# Learned estimates of DFT results for materials that may not exist (not calculations)

Q: What does ML-DFT-r2SCAN give for bismuth in copper at 400 K?
A: The free energy of segregation to grain boundaries is -1.05 eV.

Task: estimate the ML-r2SCAN+rVV10 result for IrAsSe in #198 (temperature: 300).
Answer: mean lattice thermal conductivity with one isotope of each element at 300 K by the Boltzmann equation in r2SCAN 29.8 W/(m K)

Q: What does ML-DFT-r2SCAN give for Sc2Ag2GeSeS7 in #154?
A: The static permittivity is 15.3.

Task: estimate the ML-DFT-r2SCAN result for Ba(PF6)(BF4) in #62.
Answer: energy of formation -3.33 eV/atom

Task: estimate the ML-r2SCAN with HSE06 band edges result for a vacant nitrogen site (Va_N) in CaCN2 in #166 (in the growth that favours it most) (remark: further charges may be stable).
Answer: formation energy with Fermi level in mid gap 0.68 eV

Task: estimate the ML-DFT-r2SCAN result for Sc in dilute solid solution in 3C-Ag.
Answer: heat of solution from its element -0.50 eV

Q: What does ML-DFT-HSE06 give for a (1 0 0)-oriented surface of Ba2CrO5 in #12 (from the bulk band edges)?
A: The ionization energy is 6.17 eV.

Q: What does ML-DFT-r2SCAN give for a (1 1 -3)-oriented surface of CsSbS2 in #14?
A: The ionization energy is 4.46 eV.

Task: estimate the ML-r2SCAN+rVV10 result for Ba3Nb2In3O5 in #156.
Answer: energy of formation -2.11 eV/atom

Task: estimate the ML-DFT-r2SCAN result for La7Tb7O30 in R3m.
Answer: shear modulus 53 GPa

Q: What does ML-DFT-r2SCAN give for a (0 0 1)-oriented surface of Ba2SrFeN3 in #11?
A: The surface energy is 0.46 J/m2.

Q: What does ML-DFT-r2SCAN give for the (150) surface of Zr12N13 in I4/m?
A: The surface energy is 1.60 J/m2.

Q: What does ML-r2SCAN with hybrid band edges give for the InP/a-Al0.8Ti0.2O1.6 interface (remark: a learned potential made the glass; this method failed a lab check)?
A: The electron barrier is 2.30 eV.

Q: What does ML-r2SCAN+rVV10 give for amorphous 47.1K2O-33.8HfO2-19.1ZrO2 (mol%) (remark: a learned potential made the glass)?
A: The density is 4.78 g/cm³.

Task: estimate the ML-DFT-r2SCAN result for ZrNbSi3Se in Cmmm.
Answer: shear modulus 80 GPa

Q: What does ML-RPBE give for a (1 0 0)-oriented surface of Fe7GaN2 in #123?
A: The adsorption energy of H by RPBE is -0.43 eV.